Estimates from a network trained on simulations for real and hypothetical materials (not first-principles results)

ML-r²SCAN+rVV10 run on Na2AgAl3(P2S6)3 (No. 5), (001) facet finished: surface energy per unit area = 0.17 J/m^2
ML-r²SCAN with hybrid band edges run on Ti0.8Si0.2O2/Si gate stack (remark: a learned potential made the glass; this method failed a lab check) finished: conduction band offset Ec(Ti0.8Si0.2O2) − Ec(Si) = 0.36 eV
ML-r²SCAN+rVV10 with HSE06 band edges run on cubic YMg(111)/columbite MgNb2O6(010) stack (remark: this method failed a lab check) finished: n-type Schottky barrier = 0.60 eV
ML-r²SCAN+U run on AgFeAs2O7 (No. 5) finished: predicted electronic band gap = 1.71 eV